| Crystal | Symmetry | Case | Theory | Remark | Result |
|---|---|---|---|---|---|
| 2L-PbO | - | - | ML-r2SCAN+rVV10 | this method failed a lab check | work of adhesion 0.352 J m⁻² |
| Rh(100) contact to monolayer PbI2 | - | - | ML-r2SCAN+rVV10 | - | unrelaxed work of separation W_sep 1.95 J m⁻² |
| YFeSn (011) surface | Pmmn, No. 59 | - | ML-DFT-r2SCAN | - | work function Φ 3.39 eV |
| aluminum silicon yttrium oxide glass (Al0.63Si0.32Y0.05O1.66) | - | - | an ML model of a learned potential | - | dens. 2.80 g cm⁻³ |
| BeGaSiP3 | P222, No. 16 | - | ML-r2SCAN+rVV10 | - | hole effective mass 0.48 m0 |
| PdGe11O24 (100) surface | C2, No. 5 | from the bulk band edges | ML-DFT-r2SCAN | - | ionisation energy 8.31 eV |
| La8RhAu5 | I-4, No. 82 | - | ML-DFT-r2SCAN | - | predicted band gap 0.00 eV |
| Ba2SnS5 | P21/c, No. 14 | - | ML-r2SCAN+rVV10 | - | m_e* 1.27 m0 |